# Output of a DFT surrogate

Compound & Space group & Functional & Permittivity at 633 nm (ε1) \\
\hline
BaSr₂Si₂ & P4/mbm & ML-DFT (r2SCAN) & 6.2 \\
Li₂MoIn & I4/m & ML-DFT (r2SCAN) & 1.5 \\
ScVW₂ & P4/mmm & ML-DFT (r2SCAN) & -0.8 \\
La₃Pd₆Ga₂ & Im3̄m & ML-DFT (r2SCAN) & -4.1 \\
MgAg4Sb & Pm-3m & ML-DFT (r2SCAN) & -10.5 \\
Ag₄Au₃ & Immm & ML-DFT (r2SCAN) & -15.1 \\
Cr2Mo2N3 & P-6 & ML-DFT (r2SCAN) & 11.2 \\
Sc₂RhIr₃As₄ & P4̄m2 & ML-DFT (r2SCAN) & 5.6 \\
PrPd₂Ge₂ & I4/mmm & ML-DFT (r2SCAN) & -2.8 \\
BaSc₂Al₅Pt₁₂ & I4̄ & ML-DFT (r2SCAN) & -0.8 \\
Sc₃NiPt₂Al₃ & Pmm2 & ML-DFT (r2SCAN) & -0.2 \\
TaRu₆Ga₅ & Cmmm & ML-DFT (r2SCAN) & 10.2 \\